Q: What does ML-r2SCAN with HSE06 band edges give for a nitrogen dopant on an oxygen site in ordered Cd0.75Zn0.25O (space group Pmn2_1) (defect formation energy minimized over growth conditions) (remark: further charges may be stable)?
A: The E_form at the VBM (q = +1) is 2.77 eV.

Q: What does ML-r²SCAN give for PdSc2Ir (space group P4/mmm)?
A: The ω_p,max is 6.51 eV.